Estimates, from a fitted model

# ML-estimated volume per atom V₀ [Å³]; ML-estimated bulk modulus [GPa]
NaGa(MoO4)2: 14.3, 48.4
Mg3Ti2Fe18: 13.1, 137
phosphorus(V) chloride (PCl5): 28, 7.5
EuS2: 22, 68
BaScCuF7 (Cc): 13.4, 52
Pd2SbSe2: 20, 72
LiMgInPd: 16.8, 73
Rb6Co2HBr10Cl: 32, 14.7
NaFe2ZnS12As3: 23, 28.9
Rb2PtC4O4Cl2: 21, 13.7
RbAsH2O4: 14.2, 25.4
Rb6Ba4Li12S13: 24, 31.6
La0.95Y0.05Ru3: 17.8, 151
KNaNbSF5: 17.4, 27.0
K2LiCoF6: 12.9, 47.5
YbH6C3O9: 10.4, 28.5